To the reader: each result here is what a machine-learned model estimates the named functional would give, not a calculation or measurement. Some random noise has been added.

The ML-r2SCAN value of the relaxed film-substrate work of separation for the Cr(110)/rock salt-type VN(110) stack with a sheet density of 4.2e14 O atoms per cm² between the layers (remark: not checked against measurements) is about 2.9 J/m2.
Here the defect-pair binding energy for a complex of substitutional Si on the Se site and Ag occupying one Mo site at nearest-neighbour separation in monolayer MoSe2 (remark: all defects neutral) is given by ML-HSE06 as 0.90 eV.
The work of adhesion (energy per area to part the interface into relaxed surfaces, leaving the impurity where the energy is lower) for an interface holding an amount of H equivalent to 1.25 ML between La(111) and Ti-ended TiB2(0001) (aluminium diboride structure) (remark: this method has passed no lab check, and failed one on pairs that react), according to ML-r2SCAN+rVV10, is 1.9 J/m2.
The ML-HSE06 incremental interstitial binding energy for an extra Co atom between lattice sites trapped by a complex of one vacancy and four Te on adjoining lattice sites in Ge (remark: all defects neutral) is about 1.5 eV.
Modelling fluorite CaF2 with the H_F substitutional defect sitting right next to a single Bi atom replacing Ca with ML-HSE06, one finds that the defect-pair binding energy (all species neutral, positive for attraction) is 3.8 eV.
Our ML-r2SCAN estimate of the segregation energy (dopant energy at the best interface site minus that inside the semiconductor) for TaRh3 on SiGe(001) with a substitutional Se atom at the interface (remark: an idealized interface) is -0.8 eV.
Property: interfacial segregation energy (energy at the preferred interface site, taking the semiconductor interior as zero); system: the LaGe/Ge(001) heterointerface hosting one As atom in place of a host Ge atom (remark: an idealized interface); ML-r2SCAN value: about -1.4 eV.
